- amorphous AsSbSeS (atomic ratio As:Sb:Se:S = 30:3:34:33): an ML model of a learned potential volumetric mass density 3.65 g/cm³
- amorphous GaSiTe (atomic ratio Ga:Si:Te = 21:7:72): an ML model of a learned potential volumetric mass density 5.12 g/cm³
- amorphous Ti20.2Si10.3Ta3.8O56.6N9.2: an ML model of a learned potential volumetric mass density 4.11 g/cm³
- amorphous Al28.9Mg9.5Si2.9O58.7: an ML model of a learned potential volumetric mass density 2.84 g/cm³
- amorphous Si19.5La9Sc7.6O63.9: an ML model of a learned potential volumetric mass density 3.72 g/cm³
- amorphous SiSbTeS (atomic ratio Si:Sb:Te:S = 5:16:58:21): an ML model of a learned potential volumetric mass density 5.11 g/cm³
- amorphous GaSiAsTe (atomic ratio Ga:Si:As:Te = 15:10:37:38): an ML model of a learned potential volumetric mass density 4.85 g/cm³
- amorphous SiSbTeSe (atomic ratio Si:Sb:Te:Se = 6:6:78:10): an ML model of a learned potential volumetric mass density 5.46 g/cm³
- amorphous Sr18.3Si15Y7.3O59.3: an ML model of a learned potential volumetric mass density 3.96 g/cm³
- amorphous As73Se27: an ML model of a learned potential volumetric mass density 4.43 g/cm³
- amorphous La21.6Al13.7Si3.9O60.8: an ML model of a learned potential volumetric mass density 4.92 g/cm³
- amorphous Si21Mg11.1Y6.6Ti2.5O40.6N18.2: an ML model of a learned potential volumetric mass density 3.29 g/cm³
- amorphous Y12.8Si10.8Ta10.1O66.2: an ML model of a learned potential volumetric mass density 5.19 g/cm³
- amorphous Si26.5Ta7.3Ti2.5O38.2N25.5: an ML model of a learned potential volumetric mass density 3.88 g/cm³
- amorphous GeSiAsSe (atomic ratio Ge:Si:As:Se = 7:11:10:72): an ML model of a learned potential volumetric mass density 3.71 g/cm³
- amorphous Al19.9Ge13.4Y5O57.5N4.3: an ML model of a learned potential volumetric mass density 3.64 g/cm³
- amorphous GaGeS (atomic ratio Ga:Ge:S = 3:12:85): an ML model of a learned potential volumetric mass density 2.21 g/cm³
- amorphous Ta60Sb40 oxide: an ML model of a learned potential volumetric mass density 5.62 g/cm³
- amorphous Si₀.₅₁Mg₀.₃₇Y₀.₁₂O₁.₅₇: an ML model of a learned potential volumetric mass density 2.94 g/cm³
- amorphous Ti64La29Si7 oxide: an ML model of a learned potential volumetric mass density 4.92 g/cm³
- amorphous Al27.7Si6.8Ti3.4O62: an ML model of a learned potential volumetric mass density 2.86 g/cm³
- amorphous Si25.5Al8.6Y5.1O38.9N21.9: an ML model of a learned potential volumetric mass density 3.10 g/cm³
- amorphous Si24.5Ta5.7Mg3.4O66.5: an ML model of a learned potential volumetric mass density 3.15 g/cm³
- amorphous Sc12.6Si9.5La8.8Al7.2O61.9: an ML model of a learned potential volumetric mass density 4.04 g/cm³